Estimated by a model fitted to DFT

Compound  Functional  Remark  Work of separation [J/m²]
ThNi2 (10-11) (P6/mmm) on a LaCd (110) (Pm-3m) substrate  ML-predicted r2SCAN+rVV10  -  2.18
YSb (100) (Fm-3m) on a KCl (110) (Fm-3m) substrate  ML-predicted r2SCAN+rVV10  this method failed a lab check: work of separation  0.39
WO2 (100) (tugarinovite type)–NiAl (110) interface  ML-predicted r2SCAN+rVV10  this method has passed no lab check, and failed one on pairs that react  1.68
Mg3NF3 (100) (Pm-3m) on a SrF2 (110) (Fm-3m) substrate  ML-predicted r2SCAN+rVV10  -  0.89
Ni3Sn4 (100) (C2/m) on a Bi2SiO5 (100) (Cmc21) substrate  ML-predicted r2SCAN+rVV10  this method failed a lab check: work of separation  1.44
Ni3Si (110) (Pm-3m) on a TaGe2 (10-10) (P6222) substrate  ML-predicted r2SCAN+rVV10  -  4.36
Mo5Si3 (101) (I4/mcm) on a LiPb (01-12) (R-3m) substrate  ML-predicted r2SCAN+rVV10  -  1.86
NbN (100) (Fm-3m) on a BiTi8O7 (010) (Cmmm) substrate  ML-predicted r2SCAN+rVV10  -  2.05
Ir2P (110) (Fm-3m) on a Cu3Au (110) (Pm-3m) substrate  ML-predicted r2SCAN+rVV10  -  3.51
LaCu2 (10-11) (P6/mmm) on a SrRuO3 (100) (Pnma) substrate  ML-predicted r2SCAN+rVV10  -  3.19
CuBr (111)A (F-43m) on an AgScSe2 (0001) (P-3m1) substrate  ML-predicted r2SCAN+rVV10  -  0.73
I4/mmm NbPd3(001) on I4/mcm Zr2Ni(110)  ML-predicted r2SCAN+rVV10  -  4.14
AlO2H (100) (Pnma) on a Pb2O3 (10-1) (P21/c) substrate  ML-predicted r2SCAN+rVV10  -  0.76
Pm-3m Sc3InN(100) on F-43m ScAuSn(100)  ML-predicted r2SCAN+rVV10  this method failed a lab check: work of separation  2.38
Re-terminated ReB2 (0001) (rhenium diboride type)–Au (001) interface  ML-predicted r2SCAN+rVV10  this method has passed no lab check, and failed one on pairs that react  3.59
P21/m TaS3(10-1) on Pm-3n V3Sb(110)  ML-predicted r2SCAN+rVV10  -  3.88
Nb2O5 (111) (B-type pentoxide type)–Ti (0001) interface  ML-predicted r2SCAN+rVV10  this method failed a lab check: a work of adhesion's change between two substrates  3.82
Ti2InN (0001) (P63/mmc) on a LaS (100) (Fm-3m) substrate  ML-predicted r2SCAN+rVV10  -  1.97
YZn (111) (Pm-3m) on a Sb2Te (0001) (P-3m1) substrate  ML-predicted r2SCAN+rVV10  -  2.61
Sr (10-10) (P63/mmc) on a Pd2B (110) (Pnnm) substrate  ML-predicted r2SCAN+rVV10  -  2.47
Mo (100) (Im-3m) on an IrGe4 (10-11) (P3121) substrate  ML-predicted r2SCAN+rVV10  -  3.95
LiF (100) (Fm-3m) on a RuP2 (101) (Pnnm) substrate  ML-predicted r2SCAN+rVV10  -  0.3
Im-3m K(110) on R-3m As(0001)  ML-predicted r2SCAN+rVV10  -  0.65
I41/a BaWO4(001) on P21/m ZrSe3(001)  ML-predicted r2SCAN+rVV10  -  0.29